## Mn$_3$SbON$_3$ (space group R3m)
ML-r²SCAN results
elastic shear modulus: 27.7 GPa

## SrIr$_2$Al$_2$P (space group P4/mmm)
ML-r²SCAN results
elastic shear modulus: 72 GPa

## InIr$_6$Sn (space group C2/m)
ML-r²SCAN results
elastic shear modulus: 108 GPa

## CdBe(SeO$_4$)$_2$ (space group P$\bar{4}$)
ML-r²SCAN results
elastic shear modulus: 17.1 GPa

## BeMoO$_4$ (space group I4$_1$/a)
ML-r2SCAN+U results
elastic shear modulus: 75 GPa

## ZnPdAuSn (space group F$\bar{4}$3m)
ML-r²SCAN results
elastic shear modulus: 12.9 GPa

## Zr2RhGa3 (space group Cm)
ML-r²SCAN results
elastic shear modulus: 57 GPa

## Ba$_2$EuNbO$_6$ (space group C2/c)
ML-r²SCAN results
elastic shear modulus: 56 GPa

## YPd3Ge2 (space group Imma)
ML-r2SCAN+rVV10 results
elastic shear modulus: 48.0 GPa

## Cr$_5$Bi$_2$TeIr$_2$O$_{20}$ (space group R$\bar{3}$m)
ML-r2SCAN+U results
elastic shear modulus: 100 GPa

## Hf$_3$Fe$_8$Si$_2$Mo$_2$ (space group P3)
ML-r²SCAN results
elastic shear modulus: 91 GPa

## BeTc$_6$I$_{12}$ (space group R$\bar{3}$)
ML-r²SCAN results
elastic shear modulus: 5.6 GPa

## Ti$_2$IrBe (space group Fm$\bar{3}$m)
ML-r²SCAN results
elastic shear modulus: 48.6 GPa

## Fe4Ge3O12 (space group P1)
ML-r2SCAN+U results
elastic shear modulus: 63 GPa

## Ba$_2$Ir$_3$O$_8$ (space group C2/m)
ML-r²SCAN results
elastic shear modulus: 32.9 GPa

## Y$_2$B$_2$Ga$_3$ (space group C2/m)
ML-r²SCAN results
elastic shear modulus: 73 GPa